Surrogate-model predictions

zinc-blende ZnTe (space group F-43m), diffusion of the W_{Zn}-Va_{Zn} complex, singly negative by ML-estimated hybrid DFT (HSE06) → migration barrier 1.8 eV
beta-gallium(III) oxide (space group C2/m), Cd-Li pair (Cd_{Ga}–Li_{i}) by ML-estimated hybrid DFT (HSE06) → E_bind ((Cd_{Ga}-Li_{i})^•• formed from Cd_{Ga}^• + Li_{i}^•, energy cost of separating the pair) -0.03 eV
BN (space group F-43m), C on B's site next to Sc on B's site by estimated hybrid DFT (HSE06) (remark: shallow levels aren't counted) → (1+/1-) transition level above the valence band 4.78 eV
diamond cubic Si (space group Fd-3m), vacancy of Si next to interstitial Ni by ML-predicted hybrid DFT (HSE06) → E_bind (Fermi energy at the conduction band edge, energy cost of separating the pair) 1.5 eV
4H-silicon carbide, Be-F pair (Be_{C}–F_{i}) by ML-predicted hybrid DFT (HSE06) → E_bind (neutral pair from neutral constituents, energy cost of separating the pair) 4.06 eV
wurtzite gallium(III) nitride (space group P63mc), Cu-vacancy pair (Cu_{Ga}–Va_{Ga}) by ML-predicted hybrid DFT (HSE06) (remark: shallow levels aren't counted) → (3-/4-) transition level above the valence band 2.63 eV
hexagonal lanthana, Zr-H pair (Zr_{La}–H_{i}) by estimated hybrid DFT (HSE06) → E_bind (neutral pair from neutral constituents, energy cost of separating the pair) 3.49 eV
alpha-aluminum oxide, Li-Cl pair (Li_{Al}–Cl_{i}) by ML-hybrid DFT (HSE06) → E_bind (Fermi energy at the conduction band edge, energy cost of separating the pair) -0.16 eV
polar orthorhombic hafnia (space group Pca21), diffusion of interstitial Fe, triply positive by surrogate DFT (r2SCAN) → migration barrier 3.01 eV
monoclinic zirconium dioxide (space group P21/c), B-Mn pair (B_{Zr}–Mn_{i}) by ML-estimated hybrid DFT (HSE06) → E_bind (neutral pair from neutral constituents, energy cost of separating the pair) 4.32 eV
B3 aluminum arsenide, N-Li pair (N_{As}–Li_{i}) by surrogate hybrid DFT (HSE06) → E_bind ((N_{As}-Li_{i})′ formed from N_{As}^× + Li_{i}^• + 2 e⁻, energy cost of separating the pair) 0.24 eV
cuprite (copper(I) oxide), Fe-vacancy pair (Fe_{Cu}–Va_{Cu}) by estimated hybrid DFT (HSE06) → E_bind (Fermi energy at the valence band edge, energy cost of separating the pair) 0.5 eV
monoclinic ordered Hf0.5Zr0.5O2 (space group Pc), Ti-F pair (Ti_{Hf}–F_{i}), an ordered alloy by ML-hybrid DFT (HSE06) → E_bind ((Ti_{Hf}-F_{i})^× formed from Ti_{Hf}^× + F_{i}^×, energy cost of separating the pair) 0.23 eV
GaSb (space group F-43m), Ar migration by the interstitial mechanism, zinc-blende, charge 0 by ML-predicted hybrid DFT (HSE06) → migration barrier 1 eV
CuAu-I ordered In0.5Ga0.5As (space group P-4m2), P-vacancy pair (P_{Ga}–Va_{In}), an ordered alloy by estimated hybrid DFT (HSE06) → E_bind ((P_{Ga}-Va_{In})′ formed from P_{Ga}^• + Va_{In}′′, energy cost of separating the pair) 1.31 eV
cubic calcium fluoride (CaF2) (space group Fm-3m), Mn-Ni pair (Mn_{i}–Ni_{i}) by estimated hybrid DFT (HSE06) → E_bind ((Mn_{i}-Ni_{i})^× formed from Mn_{i}^× + Ni_{i}^×, energy cost of separating the pair) 0.52 eV